Approximate values: calculated results with some random noise added.

Within the approximate r²SCAN approximation, the solute–vacancy pair binding energy (negative = repulsive) for diffusion of Mo-site Ga via Mo vacancies in Mo (molybdenum) takes the value 0.3 eV.
[approximate r²SCAN] The solute–vacancy pair binding energy (negative = repulsive) for diffusion of W-site Mg via W vacancies in W (tungsten) is about 0.2 eV.
Evaluating the solute–vacancy pair binding energy (negative = repulsive) for diffusion of Rh-site Nb via Rh vacancies in Rh (metallic rhodium) with approximate r²SCAN gives about -0.1 eV.
The short answer is that the approximate r²SCAN solute–vacancy pair binding energy (negative = repulsive) for diffusion of Ag-site vanadium via Ag vacancies in Ag (elemental silver) is about 0.03 eV.
The approximate r²SCAN functional places the solute–vacancy pair binding energy (negative = repulsive) for Pd migration by the vacancy mechanism in Rh (Fm-3m, fcc, on Rh's site, paired with a vacancy of Rh) at about 0.1 eV.
The approximate r²SCAN solute–vacancy pair binding energy (negative = repulsive) for Al migration by the vacancy mechanism in Cu (Fm-3m, fcc, on Cu's site, paired with a vacancy of Cu) is about 0.02 eV.
The approximate r²SCAN data give the solute–vacancy pair binding energy (negative = repulsive) for diffusion of Ni-site Ti via Ni vacancies in Ni (nickel) as 0.13 eV.
